LuMoO₄ in No. 13
functional: ML-r²SCAN+U
Debye temperature θ_D from the average phonon frequency: 695 K

Sc₉Al₃O₂ in No. 164, neutral oxygen vacancy
functional: ML-r²SCAN+rVV10
total magnetic moment change ΔM upon vacancy formation: -0.003 μB

RuIr₂Ag₈ in No. 71
functional: ML-DFT-r2SCAN
imaginary dielectric function ε_2 (interband only) at 1.25 eV: 37.3

Ta₂V₃Si in No. 194
functional: ML-DFT-r2SCAN
first (lowest) plasmon energy: 20.8 eV

Sc₂Cu₃Zn in No. 194
functional: ML-DFT-r2SCAN
width of the energy range where the principal components of Re ε differ in sign: 0.000 eV

Cs₂KAlSb₂ in No. 72
functional: ML-DFT-r2SCAN
r2SCAN band gap without spin-orbit coupling: 1.39 eV

Ba₃CaN₂Br₂ in No. 8
functional: ML-DFT-r2SCAN
IR intensity of the most intense mode: 1600 km/mol

La₉Ti₂Pd₃Rh₂₇ in No. 5
functional: ML-DFT-r2SCAN
characteristic Debye temperature Θ: 282 K

Ti6TaNi5 in Immm
functional: ML-DFT-r2SCAN
electronic density of states N(E_F) with SO coupling: 0.93 per eV per atom

Cu₂MnSiTeS₃ in No. 12
functional: ML-DFT-r2SCAN
IR intensity of the most intense mode: 499 km/mol

La3Zn2 in P4/mbm
functional: ML-DFT-r2SCAN
bare conduction-electron plasma energy E_p: 2.77 eV

SrCaNiF₆ in No. 162
functional: ML-r²SCAN+U shifted to the HSE06 gap
threshold energy for direct absorption of 10 per micrometer: 8.42 eV

In₀.₄₃₇₅Al₀.₁₈₇₅Ga₀.₃₇₅P/gallium phosphide heterojunction on GaAs(001)
functional: ML-HSE06 + spin-orbit coupling
estimated energy gap of the second layer: 1.55 eV

Ca₃La₈MgSn₄O₂₄ in No. 163
functional: ML-DFT-r2SCAN
lattice vibrational free energy at 600 K: -75 meV per atom

SrNbTe₂Mo₃O₁₅ in No. 2
functional: ML-r²SCAN and r²SCAN+rVV10
frequency of the highest polar LO mode: 930 cm⁻¹

Sr₁₀N₅H₄Cl in No. 166
functional: ML-DFT-r2SCAN
m_dh*: 22.4 mₑ